Estimates, from a fitted model

For each compound: ML-estimated modulus of elasticity [GPa]; ML-estimated volume modulus [GPa]; ML-estimated Debye temperature [K]
Nb₁₀.₉Co₂.₁: 159 189 310
AuH9C3: 14.4 9.9 210
Sn₀.₉₉Pb₀.₀₁ (I4₁/amd): 51 53 200
HfC₀.₈₂₁₉B₀.₁₄₅: 420 233 530
Sm₄Hf₄Cr₂CdO₁₈: 208 170 440
AuCa: 51 52 180
Pr2IrO5: 151 151 350
Co₃BN: 243 238 490